# Properties predicted by machine learning

ML-r²SCAN predicts that Sc2Cd3In3 (Pmmm, no. 47) has a bulk resistivity at room temperature of 13 uOhm cm.
ML-r²SCAN predicts that the (10-10) CaNiAs surface (P-6m2, no. 187) has a DFT-r2SCAN adsorption energy of atomic hydrogen of -0.7 eV.